Approximate values from a learned model for real and hypothetical materials.

Zn3Pd3Ba (space group R-3); ML-DFT (r2SCAN); cohesive energy E_c including the spin-orbit interaction 3.16 eV atom⁻¹
Te3Rh4Sb4 (space group Immm); ML-r2SCAN+rVV10; cohesive energy E_c including the spin-orbit interaction 4.08 eV atom⁻¹
Zn2Pt9Zr (space group P4/mmm); ML-DFT (r2SCAN); cohesive energy E_c including the spin-orbit interaction 5.19 eV atom⁻¹
Sr3Sc2Sb4 (space group C2/m); ML-r2SCAN+rVV10; cohesive energy E_c including the spin-orbit interaction 3.88 eV atom⁻¹
Ba3PdS2 (space group Immm); ML-r2SCAN+rVV10; cohesive energy E_c including the spin-orbit interaction 4.65 eV atom⁻¹
ZnIr5Sn4 (space group P4/mmm); ML-DFT (r2SCAN); cohesive energy E_c including the spin-orbit interaction 4.65 eV atom⁻¹
Sn3Al4Ba2Si (space group P-4m2); ML-DFT (r2SCAN); cohesive energy E_c including the spin-orbit interaction 3.52 eV atom⁻¹
ZrW3Se2S6 (space group P-6m2); ML-r2SCAN+rVV10; cohesive energy E_c including the spin-orbit interaction 5.51 eV atom⁻¹
Pd6ScSi (space group P4/mmm); ML-DFT (r2SCAN); cohesive energy E_c including the spin-orbit interaction 4.84 eV atom⁻¹
Al3WV12 (space group Pmmm); ML-DFT (r2SCAN); cohesive energy E_c including the spin-orbit interaction 4.78 eV atom⁻¹
CuPd3La2As4 (space group I4/mmm); ML-DFT (r2SCAN); cohesive energy E_c including the spin-orbit interaction 4.48 eV atom⁻¹
Co9Y2Si2Ge (space group P1); ML-DFT (r2SCAN); cohesive energy E_c including the spin-orbit interaction 4.79 eV atom⁻¹